compound; theory; remark; result
a-Si₆₈Ge₁₆As₁₆; ML-r2SCAN+D3; a learned potential made the glass; estimated band gap E_g excluding band-tail states 1.68 eV
a-SiO₂-Al₂O₃-Ta₂O₅-MgO (molar ratio 66.2:13.7:11.2:8.8); ML-r2SCAN; a learned potential made the glass; estimated bandgap energy with band tails included 3.86 eV
amorphous Si86Mg14 oxide; ML-r2SCAN; a learned potential made the glass; estimated bandgap energy with band tails included 4.68 eV
a-SiO₂-Nb₂O₅ (molar ratio 97.4:2.6); ML-HSE06; a learned potential made the glass; estimated bandgap energy with band tails included 5.74 eV
a-Se₅₃Sb₂₄S₁₈As₅; ML-HSE06; a learned potential made the glass; estimated band gap E_g excluding band-tail states 1.63 eV
a-Se₅₄Ge₃₇Te₉; ML-HSE06; a learned potential made the glass; estimated band gap E_g excluding band-tail states 1.89 eV
a-ZnO-SiO₂-Y₂O₃ (molar ratio 79.4:17.5:3.1); ML-r2SCAN; a learned potential made the glass; estimated bandgap energy with band tails included 2.84 eV
a-Ta₀.₄₃Si₀.₄₁Al₀.₁₆O₁.₅₅N₀.₃₉; ML-r2SCAN; a learned potential made the glass; estimated bandgap energy with band tails included 2.75 eV